Throughout this document, values are a machine-learned model's estimates of what the named functional would produce, not calculations or measurements. Some random noise has been added.

Note that the ML-predicted r2SCAN relaxed work of adhesion for Cd(0001) deposited over F at 2.4 atoms per nm² on anti-rutile-type Ti2N(110) (remark: not checked against measurements) is 1.20 J/m2.
For a system consisting of the In(101)/rock salt-type HfN(001) interface after the addition of 1.25 ML of Cl (remark: not checked against measurements), the ML-predicted r2SCAN relaxed separation energy per unit area is 0.8 J/m2.
[ML-predicted r2SCAN+rVV10] The relaxed work of separation (impurity left on the energetically preferred surface) for ZrO2(210) (polar orthorhombic hafnia structure) covered first with a sheet density of 2.6e14 Cl atoms per cm² and then with TiAl(101) (remark: this method failed a lab check: a work of adhesion's change between two substrates) is 0.9 J/m2.
In this work, the work of separation (relaxed, with the impurity staying on whichever surface gives the lower energy) for YOF(0001) (rhombohedral oxyfluoride structure) coated with Co(0001), with Cr impurities at 8.1e14 cm⁻² at the boundary (remark: this method failed a lab check: a work of adhesion's change between two substrates) at the ML-predicted r2SCAN+rVV10 level is 1.15 J/m2.
The table lists the ML-predicted r2SCAN work of separation (relaxed, with the impurity staying on whichever surface gives the lower energy) for the Ca(001)/rhenium diboride-type ReB2(11-20) stack with 12.5 atoms of C per square nanometre between the layers (remark: not checked against measurements) as 1.8 J/m2.
Applied to an overlayer of Ag(111) on C49-type TiSi2(001) with F at 2.8 atoms per nm² at the buried interface (remark: this method has passed no lab check, and failed one on pairs that react), ML-predicted r2SCAN+rVV10 gives the work of adhesion (energy per area to part the interface into relaxed surfaces, leaving the impurity where the energy is lower) as 1.4 J/m2.
Turning to an interface holding an amount of Mn equivalent to 0.78 ML between Cu(001) and CoSi(110) (FeSi structure) (remark: this method has passed no lab check, and failed one on pairs that react), the ML-predicted r2SCAN+rVV10 work of separation after relaxation amounts to 3.8 J/m2.
In the case of Cr(110) deposited over Cl at an areal density of 10.5 nm^-2 on tungsten carbide-type TaN(10-10) (remark: not checked against measurements), the work of separation from ML-predicted r2SCAN is 0.08 J/m².
Entry for the Ag(001)/PtCoO2(01-12) (delafossite structure) boundary decorated with B at a dose of 1.2e15 cm^-2 (remark: this method has passed no lab check, and failed one on pairs that react): ML-predicted r2SCAN+rVV10 work of adhesion (energy per area to part the interface into relaxed surfaces, leaving the impurity where the energy is lower) = 1.4 J/m².
System: Cr(110) on PbWO4(101) (scheelite structure) with 1.0e15 atoms/cm² of C trapped beneath the film (remark: this method failed a lab check: a work of adhesion's change between two substrates); functional: ML-predicted r2SCAN+rVV10; work of adhesion (energy per area to part the interface into relaxed surfaces, leaving the impurity where the energy is lower): 0.48 J/m2.
The ML-predicted r2SCAN prediction for the work of separation after relaxation of Ru(0001) on O-ended PdCoO2(0001) (delafossite structure) with O at an areal density of 10.4 nm^-2 where the two meet (remark: not checked against measurements) is 0.04 J/m².
Property: work of separation; system: an overlayer of K(110) on rock salt-type MgO(110) with 7.1e14 atoms/cm² of H at the buried interface (remark: this method failed a lab check: a work of adhesion's change between two substrates); ML-predicted r2SCAN+rVV10 value: about 1.6 J/m².
In the case of Pd(001) on TiO2(110) (rutile structure) with 1.0e15 C atoms per square centimetre where the two meet (remark: this method failed a lab check: a work of adhesion's change between two substrates), the interfacial work of separation (both surfaces relaxed, impurity retained by the one that binds it more strongly) from ML-predicted r2SCAN+rVV10 is 0.9 J/m².
For the Cu(111)/Ti-ended Ti2SC(0001) (211 MAX structure) interface after the addition of 0.42 ML of N (remark: this method has passed no lab check, and failed one on pairs that react), the ML-predicted r2SCAN+rVV10 relaxed work of separation (cost per unit area of detaching the film, with the impurity on the more favourable face) is 2.56 J/m2.
For a system consisting of V(110) bonded to V-ended 211 MAX-type V2AlC(0001) with B at a coverage of 0.39 ML in between (remark: this method has passed no lab check, and failed one on pairs that react), the ML-predicted r2SCAN+rVV10 relaxed separation energy per unit area is 5.87 J/m2.
Here the separation energy per unit area (after relaxation, impurity kept on the side that minimizes the energy) for an overlayer of Ag(111) on Mo5Si3(101) (W5Si3 structure) with 5.8 Mg atoms per square nanometre at the buried interface (remark: not checked against measurements) is given by ML-predicted r2SCAN as 1.6 J/m².
The table lists the ML-predicted r2SCAN+rVV10 relaxed separation energy per unit area for Ga(010) on 4H-type SiC(11-20) with B at a coverage of 1.62 ML trapped beneath the film (remark: this method failed its lab check) as 2.0 J/m².
The ML-predicted r2SCAN+rVV10 separation energy per unit area (after relaxation, impurity kept on the side that minimizes the energy) for the Tl(0001)/Si2N2O(110) (sinoite structure) interface after the addition of N at an areal density of 9.9 nm^-2 (remark: this method failed its lab check) is 0.5 J/m2.
